ML estimates for real and hypothetical materials (not simulated directly).

| formula | space group | system | theory | remark | result |
|---|---|---|---|---|---|
| spinel ZnSc$_{2}$S$_{4}$ | - | Ga$_{\mathrm{Zn}}$ defect, at the chemical potential limit most favorable to the defect | ML-r2SCAN with HSE06 band edges | further charges may be stable | formation energy for E$_{F}$ in the middle of the band gap -0.7 eV |
| Ca$_{6}$Mg$_{3}$Ni$_{32}$Pt$_{16}$ | R3m, rhombohedral | - | ML-DFT (r2SCAN) | - | bulk modulus 160 GPa |
| 1L-MoSSe (Se side down) in contact with titanium carbide (100) | - | - | ML-r2SCAN+rVV10 | - | work of adhesion W$_{adh}$ for rigid separation 0.4 J/m² |
| amorphous Ta51La49 oxynitride with 30% N | - | - | ML-r2SCAN+rVV10 | a learned potential made the glass | tensile modulus 94 GPa |
| CaIn$_{2}$O$_{4}$ | R-3m, rhombohedral | (10-14)-oriented surface, from the bulk band edges | ML-r2SCAN+rVV10 | - | E$_{vac}$ − E$_{VBM}$ 5.6 eV |
| Ca3MoO5 | P1 | - | ML-DFT (r2SCAN) | - | valence-band hole effective mass 9 m₀ |
| PbZrAsO$_{6}$ | P-31c, trigonal | - | ML-DFT (r2SCAN) | without LO-TO splitting | highest Γ-point phonon frequency 673 cm⁻¹ |
| BaBe$_{2}$N$_{2}$ | I4/mcm, tetragonal | - | ML-r2SCAN+rVV10 | - | bulk modulus 106 GPa |